Machine-learning estimates, not calculations

P4/nmm LaOBr(001) on P4/nmm ThOS(001)
functional: surrogate r2SCAN+rVV10
work of separation: 0.66 J/m²

tetragonal PtS(110) with a monoclinic Pd₅B₂(201) overlayer
functional: surrogate r2SCAN+rVV10
remark: this method failed a lab check: work of separation
work of separation: 2.21 J/m²